Al2Ta7Ag(112) surface (I4/mmm) by ML-r²SCAN → vacuum work function 4.09 eV